Properties predicted by machine learning for real and hypothetical materials:

Crystal  Space group  System  Theory  Remark  Acceptor ionization energy (0/-1) [eV]
Cd<sub>2</sub>MgSe<sub>3</sub>  No. 44  Ga<sub>Se</sub>  ML-DFT-HSE06  further charges may be stable  1.84
Mo<sub>3</sub>O<sub>12</sub>Y<sub>2</sub>  No. 32  Fe<sub>Mo</sub>  ML-DFT-HSE06  further charges may be stable  1.72
AlPSe2S2  P1  Se vacancy  ML-DFT-HSE06  further charges may be stable  2.19
GeSe2  Fdd2  F on Se's site  ML-DD-RSH-CAM  further charges may be stable  1.89
InSe<sub>2</sub>Y  No. 160  V<sub>In</sub>  ML-r2SCAN+rVV10 with HSE06 band edges  further charges may be stable  0.00
Be2TeS  I-42d  P on S's site  ML-r2SCAN with HSE06 band edges  further charges may be stable  0.76
Al<sub>2</sub>As<sub>3</sub>In  No. 9  V<sub>As</sub>  ML-DD-RSH-CAM  further charges may be stable  1.24
β-In<sub>2</sub>S<sub>3</sub>  -  S<sub>In</sub>  ML-DD-RSH-CAM  further charges may be stable  1.65